Q: What does ML-r2SCAN give for amorphous SiO2/HfO2 with an oxide layer of 50% Dy and 50% Tc (remark: a learned potential made the glass; this method failed a lab check; the HfO2 is largely crystalline)?
A: The threshold-voltage change (ΔVTH) is -0.288 V.

Task: estimate the ML-r2SCAN result for an amorphous SiO₂/HfO₂ stack with a layer of cerium oxide at a cation areal density of 3.6×10¹⁴ cm⁻² (remark: a learned potential made the glass; this method failed a lab check; the HfO2 is largely crystalline).
Answer: threshold-voltage change (ΔVTH) -0.486 V

Task: estimate the ML-r2SCAN result for the a-SiO₂/a-HfO₂ interface with B–Mg oxide interlayer (cation ratio 50:50) (remark: a learned potential made the glass; this method failed a lab check; the HfO2 is largely crystalline).
Answer: threshold-voltage change (ΔVTH) -0.281 V

Task: estimate the ML-r2SCAN result for the a-SiO₂/a-HfO₂ interface with Li–Y oxide interlayer (cation ratio 75:25) (remark: a learned potential made the glass; this method failed a lab check; the HfO2 is largely crystalline).
Answer: threshold-voltage change (ΔVTH) -0.757 V

Task: estimate the ML-r2SCAN result for the a-SiO₂/a-HfO₂ interface with Ag–Nb oxide interlayer (cation ratio 75:25) (remark: a learned potential made the glass; this method failed a lab check; the HfO2 is largely crystalline).
Answer: threshold-voltage change (ΔVTH) -0.860 V

Q: What does ML-r2SCAN give for amorphous SiO2/HfO2 with an oxide layer of Mo, at 10.9×10¹⁴ cations/cm² (remark: a learned potential made the glass; this method failed a lab check; the HfO2 is largely crystalline)?
A: The threshold-voltage change (ΔVTH) is -0.245 V.

Q: What does ML-r2SCAN give for the a-SiO₂/a-HfO₂ interface with La–B oxide interlayer (cation ratio 75:25) (remark: a learned potential made the glass; this method failed a lab check; the HfO2 is largely crystalline)?
A: The threshold-voltage change (ΔVTH) is -0.548 V.

Task: estimate the ML-r2SCAN result for amorphous SiO2/HfO2 with an oxide layer of 75% Y and 25% Tl (remark: a learned potential made the glass; this method failed a lab check; the HfO2 is largely crystalline).
Answer: threshold-voltage change (ΔVTH) -0.619 V

Task: estimate the ML-r2SCAN result for the a-SiO₂/a-HfO₂ interface with Pa–Lu oxide interlayer (cation ratio 75:25) (remark: a learned potential made the glass; this method failed a lab check; the HfO2 is largely crystalline).
Answer: threshold-voltage change (ΔVTH) -0.113 V

Q: What does ML-r2SCAN give for the a-SiO₂/a-HfO₂ interface with Ac–Sr oxide interlayer (cation ratio 50:50) (remark: a learned potential made the glass; this method failed a lab check; the HfO2 is largely crystalline)?
A: The threshold-voltage change (ΔVTH) is -0.920 V.

Q: What does ML-r2SCAN give for amorphous SiO2/HfO2 with an oxide layer of 75% Ra and 25% La (remark: a learned potential made the glass; this method failed a lab check; the HfO2 is largely crystalline)?
A: The threshold-voltage change (ΔVTH) is -1.025 V.

Q: What does ML-r2SCAN give for amorphous SiO2/HfO2 with an oxide layer of 75% V and 25% Li (remark: a learned potential made the glass; this method failed a lab check; the HfO2 is largely crystalline)?
A: The threshold-voltage change (ΔVTH) is -0.522 V.

Task: estimate the ML-r2SCAN result for the a-SiO₂/a-HfO₂ interface with Ce–Nb oxide interlayer (cation ratio 75:25) (remark: a learned potential made the glass; this method failed a lab check; the HfO2 is largely crystalline).
Answer: threshold-voltage change (ΔVTH) -0.467 V

Task: estimate the ML-r2SCAN result for the a-SiO₂/a-HfO₂ interface with Mg–Na oxide interlayer (cation ratio 75:25) (remark: a learned potential made the glass; this method failed a lab check; the HfO2 is largely crystalline).
Answer: threshold-voltage change (ΔVTH) -0.754 V

Task: estimate the ML-r2SCAN result for the a-SiO₂/a-HfO₂ interface with Ge–W oxide interlayer (cation ratio 75:25) (remark: a learned potential made the glass; this method failed a lab check; the HfO2 is largely crystalline).
Answer: threshold-voltage change (ΔVTH) -0.161 V

Q: What does ML-r2SCAN give for amorphous SiO2/HfO2 with an oxide layer of Ta, at 3.6×10¹⁴ cations/cm² (remark: a learned potential made the glass; this method failed a lab check; the HfO2 is largely crystalline)?
A: The threshold-voltage change (ΔVTH) is -0.220 V.

Task: estimate the ML-r2SCAN result for the a-SiO₂/a-HfO₂ interface with Gd–Tm oxide interlayer (cation ratio 50:50) (remark: a learned potential made the glass; this method failed a lab check; the HfO2 is largely crystalline).
Answer: threshold-voltage change (ΔVTH) -0.345 V

Q: What does ML-r2SCAN give for the a-SiO₂/a-HfO₂ interface with Nb–B oxide interlayer (cation ratio 75:25) (remark: a learned potential made the glass; this method failed a lab check; the HfO2 is largely crystalline)?
A: The threshold-voltage change (ΔVTH) is -0.222 V.

Task: estimate the ML-r2SCAN result for amorphous SiO2/HfO2 with an oxide layer of 75% Be and 25% Sr (remark: a learned potential made the glass; this method failed a lab check; the HfO2 is largely crystalline).
Answer: threshold-voltage change (ΔVTH) -0.315 V

Q: What does ML-r2SCAN give for the a-SiO₂/a-HfO₂ interface with Th–Te oxide interlayer (cation ratio 75:25) (remark: a learned potential made the glass; this method failed a lab check; the HfO2 is largely crystalline)?
A: The threshold-voltage change (ΔVTH) is -0.497 V.

Task: estimate the ML-r2SCAN result for the a-SiO₂/a-HfO₂ interface with Zr–Tc oxide interlayer (cation ratio 75:25) (remark: a learned potential made the glass; this method failed a lab check; the HfO2 is largely crystalline).
Answer: threshold-voltage change (ΔVTH) -0.213 V

Q: What does ML-r2SCAN give for an amorphous SiO₂/HfO₂ stack with a layer of cerium oxide at a cation areal density of 10.9×10¹⁴ cm⁻² (remark: a learned potential made the glass; this method failed a lab check; the HfO2 is largely crystalline)?
A: The threshold-voltage change (ΔVTH) is -0.486 V.

Task: estimate the ML-r2SCAN result for the a-SiO₂/a-HfO₂ interface with Mo–Ca oxide interlayer (cation ratio 75:25) (remark: a learned potential made the glass; this method failed a lab check; the HfO2 is largely crystalline).
Answer: threshold-voltage change (ΔVTH) -0.419 V

Q: What does ML-r2SCAN give for the a-SiO₂/a-HfO₂ interface with Te–Sc oxide interlayer (cation ratio 75:25) (remark: a learned potential made the glass; this method failed a lab check; the HfO2 is largely crystalline)?
A: The threshold-voltage change (ΔVTH) is -0.703 V.